# Estimates from a network trained on simulations (not calculations)

amorphous Se0.67In0.15Te0.12S0.06 by ML-r2SCAN+rVV10 (remark: a learned potential made the glass) -> energy of formation -0.14 eV per atom
amorphous Se0.83Ge0.1In0.07 by ML-r2SCAN+rVV10 (remark: a learned potential made the glass) -> energy of formation -0.10 eV per atom